# ML estimates for real and hypothetical materials (not calculations)

We ran ML-r2SCAN+SOC on GdSn₈Bi₇Sb₈O₄₈ in P3̄1c and found that its conduction-band spin splitting Δc is 0 meV. When TlBa2LaF8 in I-4m2 is calculated with ML-r2SCAN+SOC, the conduction-band spin splitting Δc is 8 meV. We ran ML-r2SCAN+SOC on K₆Sr₂MgCl₉F₃ in C2 and found that its conduction-band spin splitting Δc is 0 meV. We ran ML-r2SCAN+SOC on C22H24Sn2N10O12Se2 in P-1 and found that its conduction-band spin splitting Δc is 0 meV. When AgBi₂AlO₆ in P1̄ is calculated with ML-r2SCAN+SOC, the conduction-band spin splitting Δc is 0 meV. When Mg₂BeIn₂As₄ in C2/m is calculated with ML-r2SCAN+SOC, the conduction-band spin splitting Δc is 0 meV. When Nb3SI4Br3 in P3m1 is calculated with ML-r2SCAN+SOC, the conduction-band spin splitting Δc is 1 meV. When Ba₃P₂S₈ in P3̄m1 is calculated with ML-r2SCAN+SOC, the conduction-band spin splitting Δc is 0 meV. When Ca₃Sn₂Se₇ in Pbam is calculated with ML-r2SCAN+SOC, the conduction-band spin splitting Δc is 0 meV. When Pa2O2Te2S in P21 is calculated with ML-r2SCAN+SOC, the conduction-band spin splitting Δc is 58 meV. We ran ML-r2SCAN+SOC on C₉H₁₅InOS in P1̄ and found that its conduction-band spin splitting Δc is 0 meV. When HfTiSnO6 in P21/c is calculated with ML-r2SCAN+SOC, the conduction-band spin splitting Δc is 0 meV. When Hg₃GeBr₂ in Immm is calculated with ML-r2SCAN+SOC, the conduction-band spin splitting Δc is 0 meV. When CaGe₇P₁₂ in P2₁ is calculated with ML-r2SCAN+SOC, the conduction-band spin splitting Δc is 1 meV. We ran ML-r2SCAN+SOC on N3H5AgOSe2 in P21/c and found that its conduction-band spin splitting Δc is 0 meV. When YAg₅F₈ in I4̄m2 is calculated with ML-r2SCAN+SOC, the conduction-band spin splitting Δc is 0 meV. We ran ML-r2SCAN+SOC on Sr2Ag2SeSF2 in P4/nmm and found that its conduction-band spin splitting Δc is 0 meV. When Li₂Ce(NO₃)₆ in P1̄ is calculated with ML-r2SCAN+SOC, the conduction-band spin splitting Δc is 0 meV. We ran ML-r2SCAN+SOC on K₄AtBr₃ in Cmmm and found that its conduction-band spin splitting Δc is 0 meV. When InReO4 in P42212 is calculated with ML-r2SCAN+SOC, the conduction-band spin splitting Δc is 38 meV. When Ga3O(PO4)3 in Pnma is calculated with ML-r2SCAN+SOC, the conduction-band spin splitting Δc is 0 meV. When Zn6Si6Ge4Te4As15P5 in C2 is calculated with ML-r2SCAN+SOC, the conduction-band spin splitting Δc is 0 meV. When Rb4K2SbP in Amm2 is calculated with ML-r2SCAN+SOC, the conduction-band spin splitting Δc is 0 meV. We ran ML-r2SCAN+SOC on K₃RbBaZnCl₈ in P2 and found that its conduction-band spin splitting Δc is 0 meV.